About these data: all values are estimated by a machine-learned model of the named method and are neither calculated nor measured. Some random noise has been added.

The ML-estimated DFT-r2SCAN value of the segregation energy (final minus initial energy as the dopant leaves the semiconductor interior for the best interface site) for one Mg atom in place of a host Si atom at the interface that Si(110) forms with NiSi$_2$ (remark: an idealized interface) is -3.36 eV.
The ML-estimated DFT-r2SCAN data give the work of separation after relaxation for an overlayer of TiAl(101) on TaN-ended Ta$_2$N(11$\bar{2}$1) (ε-Fe2N structure) with a sheet density of 7.8e14 Zr atoms per cm² at the buried interface (remark: not checked against measurements) as 2.9 J/m^2.
For the N-on-Si substitution where Re meets Si(110) (remark: an idealized interface), ML-estimated DFT-r2SCAN gives the solute segregation energy (energy with the dopant at its preferred interface site less that with it in the semiconductor) as -2.8 eV.
For the incremental binding energy (separate cluster and interstitial minus the combined complex, all neutral) for the Li_i defect trapped by a cluster of four Te substituted next to a vacancy in α-Ge, the ML-estimated DFT-HSE06 value is about 0.7 eV.
The ML-estimated DFT-r2SCAN functional places the segregation energy (best interface site versus semiconductor bulk, negative values favour pile-up) for one N atom in an interstitial position at the buried interface of PtSi (MnP type)-covered Ge(111) (remark: an idealized interface) at -1.7 eV.
Modelling Bi on Ge's site next to Cu on Si's site in zinc-blende SiGe (F-43m, an ordered alloy) with ML-estimated DFT-HSE06, one finds that the pair binding energy (> 0 is attractive) for neutral pair from neutral constituents is 1.8 eV.
We report the ML-estimated DFT-HSE06 E_b (neutral pair from neutral constituents, isolated defects minus complex) for Cd incorporated on the Si sublattice neighboring H incorporated on the Ge sublattice in zinc blende SiGe (No. 216, an ordered alloy) as 2.0 eV.
ML-estimated DFT-HSE06 pairing energy (energy cost of separating the pair) for neutral defects for bismuth substituting for oxygen neighboring tungsten substituting for germanium (Bi_O–W_Ge) in α-quartz GeO₂: 0.1 eV.
For the relaxed film-substrate work of separation for an overlayer of Ru(0001) on LiTaO$_3$(10$\bar{1}$0) (lithium niobate structure) with F at a dose of 1.1e15 cm^-2 at the buried interface (remark: this method failed a lab check: a work of adhesion's change between two substrates), the ML-estimated r2SCAN+rVV10 value is 1.60 J/m^2.
For reference, the ML-estimated DFT-r2SCAN segregation energy per dopant atom for the Zr_i defect at the interface of TiAl (L10) on SiGe(110) (remark: an idealized interface) is -3.2 eV.
The association energy for neutral pair from neutral constituents (> 0 is attractive) obtained with ML-estimated DFT-HSE06 for a complex of substitutional chlorine on the fluorine site and interstitial aluminum in calcium fluoride (Fm-3m, No. 225) is about -0.3 eV.
Based on ML-estimated DFT-r2SCAN, the dopant segregation energy (best interface site relative to the semiconductor interior, negative if the interface is preferred) for the H interstitial at the interface that Ge(110) forms with TaSi$_2$ (remark: an idealized interface) is estimated at -1.3 eV.
